| compound | space group | theory | hole mass [m_e] |
|---|---|---|---|
| V₃In₂Br₈ | C2/m | ML-r2SCAN+U+rVV10 | 4.6 |
| PbC₂N₂H₇I₂Br | P1 | ML-r2SCAN meta-GGA | 0.55 |
| Dy4Si3Te12 | P21/c | ML-r2SCAN meta-GGA | 1.12 |
| Ni₃Na₂O₇ | P6₃/m | ML-r2SCAN meta-GGA | 5.2 |
| Sm6Al9O25 | P-1 | ML-r2SCAN+U | 5.3 |
| CsRaHfF7 | Cmcm | ML-r2SCAN meta-GGA | 16.2 |
| ScNaK₄S₄ | C2/m | ML-r2SCAN+rVV10 | 7.4 |
| Gd₂Te₃ | P4̄m2 | ML-r2SCAN+rVV10 | 0.49 |
| Re₂CuSr₄O₁₂ | C2/m | ML-r2SCAN meta-GGA | 4.5 |
| C13H14Co | Pmmm | ML-r2SCAN+rVV10 | 6.2 |
| TiTh₂P₃O₁₂ | C2/c | ML-r2SCAN meta-GGA | 25.9 |
| Cs4ZrO4 | P21/c | ML-r2SCAN+rVV10 | 9.4 |